Neural-network predictions for real and hypothetical materials (not simulated directly).

Q: What does ML-r2SCAN meta-GGA give for amorphous SiO2/HfO2 with an oxide layer of 75% Ba and 25% Zr (remark: a learned potential made the glass; this method failed a lab check; the HfO2 is largely crystalline)?
A: The threshold voltage shift is -1.134 V.

Q: What does ML-r2SCAN meta-GGA give for the a-SiO2/a-HfO2 heterostructure with a ternary oxide interlayer of 75 cation% Na and 25 cation% Sr (remark: a learned potential made the glass; this method failed a lab check; the HfO2 is largely crystalline)?
A: The threshold voltage shift is -1.528 V.

Task: estimate the ML-r2SCAN meta-GGA result for the a-SiO2/a-HfO2 heterostructure with a ternary oxide interlayer of 50 cation% Tc and 50 cation% Po (remark: a learned potential made the glass; this method failed a lab check; the HfO2 is largely crystalline).
Answer: threshold voltage shift -0.601 V

Task: estimate the ML-r2SCAN meta-GGA result for the a-SiO2/a-HfO2 heterostructure with a ternary oxide interlayer of 75 cation% B and 25 cation% Y (remark: a learned potential made the glass; this method failed a lab check; the HfO2 is largely crystalline).
Answer: threshold voltage shift -0.229 V

Q: What does ML-r2SCAN meta-GGA give for the a-SiO2/a-HfO2 heterostructure with a ternary oxide interlayer of 75 cation% Gd and 25 cation% Dy (remark: a learned potential made the glass; this method failed a lab check; the HfO2 is largely crystalline)?
A: The threshold voltage shift is -0.433 V.

Task: estimate the ML-r2SCAN meta-GGA result for the a-SiO2/a-HfO2 heterostructure with a ternary oxide interlayer of 50 cation% Li and 50 cation% Mo (remark: a learned potential made the glass; this method failed a lab check; the HfO2 is largely crystalline).
Answer: threshold voltage shift -0.761 V

Q: What does ML-r2SCAN meta-GGA give for an amorphous SiO2/HfO2 gate stack with AcO_x dipole layer (remark: a learned potential made the glass; this method failed a lab check; the HfO2 is largely crystalline)?
A: The threshold voltage shift is -0.599 V.

Q: What does ML-r2SCAN meta-GGA give for amorphous SiO2/HfO2 with an oxide layer of 75% Tc and 25% Ce (remark: a learned potential made the glass; this method failed a lab check; the HfO2 is largely crystalline)?
A: The threshold voltage shift is -0.306 V.

Q: What does ML-r2SCAN meta-GGA give for the a-SiO2/a-HfO2 heterostructure with a ternary oxide interlayer of 75 cation% Be and 25 cation% Yb (remark: a learned potential made the glass; this method failed a lab check; the HfO2 is largely crystalline)?
A: The threshold voltage shift is -0.011 V.

Q: What does ML-r2SCAN meta-GGA give for the a-SiO2/a-HfO2 heterostructure with a ternary oxide interlayer of 75 cation% Nb and 25 cation% Sn (remark: a learned potential made the glass; this method failed a lab check; the HfO2 is largely crystalline)?
A: The threshold voltage shift is -0.217 V.

Q: What does ML-r2SCAN meta-GGA give for the a-SiO2/a-HfO2 heterostructure with a ternary oxide interlayer of 75 cation% Li and 25 cation% In (remark: a learned potential made the glass; this method failed a lab check; the HfO2 is largely crystalline)?
A: The threshold voltage shift is -0.760 V.

Q: What does ML-r2SCAN meta-GGA give for amorphous SiO2/HfO2 with an oxide layer of 75% Te and 25% Th (remark: a learned potential made the glass; this method failed a lab check; the HfO2 is largely crystalline)?
A: The threshold voltage shift is -0.745 V.

Q: What does ML-r2SCAN meta-GGA give for the a-SiO2/a-HfO2 heterostructure with a ternary oxide interlayer of 50 cation% Ga and 50 cation% In (remark: a learned potential made the glass; this method failed a lab check; the HfO2 is largely crystalline)?
A: The threshold voltage shift is -0.037 V.

Task: estimate the ML-r2SCAN meta-GGA result for amorphous SiO2/HfO2 with an oxide layer of 50% Lu and 50% Zr (remark: a learned potential made the glass; this method failed a lab check; the HfO2 is largely crystalline).
Answer: threshold voltage shift -0.143 V

Q: What does ML-r2SCAN meta-GGA give for the a-SiO2/a-HfO2 heterostructure with a ternary oxide interlayer of 50 cation% In and 50 cation% Gd (remark: a learned potential made the glass; this method failed a lab check; the HfO2 is largely crystalline)?
A: The threshold voltage shift is -0.289 V.

Task: estimate the ML-r2SCAN meta-GGA result for amorphous SiO2/HfO2 with an oxide layer of 50% Ti and 50% Zr (remark: a learned potential made the glass; this method failed a lab check; the HfO2 is largely crystalline).
Answer: threshold voltage shift -0.059 V

Task: estimate the ML-r2SCAN meta-GGA result for amorphous SiO2/HfO2 with an oxide layer of 75% Zr and 25% Mo (remark: a learned potential made the glass; this method failed a lab check; the HfO2 is largely crystalline).
Answer: threshold voltage shift -0.143 V

Task: estimate the ML-r2SCAN meta-GGA result for the a-SiO2/a-HfO2 heterostructure with a ternary oxide interlayer of 75 cation% K and 25 cation% Zr (remark: a learned potential made the glass; this method failed a lab check; the HfO2 is largely crystalline).
Answer: threshold voltage shift -1.565 V

Task: estimate the ML-r2SCAN meta-GGA result for the a-SiO2/a-HfO2 heterostructure with a ternary oxide interlayer of 75 cation% Ag and 25 cation% Zr (remark: a learned potential made the glass; this method failed a lab check; the HfO2 is largely crystalline).
Answer: threshold voltage shift -0.843 V

Q: What does ML-r2SCAN meta-GGA give for amorphous SiO2/HfO2 with an oxide layer of 75% Pb and 25% Ho (remark: a learned potential made the glass; this method failed a lab check; the HfO2 is largely crystalline)?
A: The threshold voltage shift is -0.776 V.

Task: estimate the ML-r2SCAN meta-GGA result for the a-SiO2/a-HfO2 heterostructure with a ternary oxide interlayer of 75 cation% Na and 25 cation% Lu (remark: a learned potential made the glass; this method failed a lab check; the HfO2 is largely crystalline).
Answer: threshold voltage shift -1.337 V

Q: What does ML-r2SCAN meta-GGA give for the a-SiO2/a-HfO2 heterostructure with a ternary oxide interlayer of 75 cation% Nb and 25 cation% Ac (remark: a learned potential made the glass; this method failed a lab check; the HfO2 is largely crystalline)?
A: The threshold voltage shift is -0.288 V.

Q: What does ML-r2SCAN meta-GGA give for amorphous SiO2/HfO2 with an oxide layer of 75% B and 25% Ca (remark: a learned potential made the glass; this method failed a lab check; the HfO2 is largely crystalline)?
A: The threshold voltage shift is -0.463 V.

Q: What does ML-r2SCAN meta-GGA give for amorphous SiO2/HfO2 with an oxide layer of 75% Tl and 25% Y (remark: a learned potential made the glass; this method failed a lab check; the HfO2 is largely crystalline)?
A: The threshold voltage shift is -1.024 V.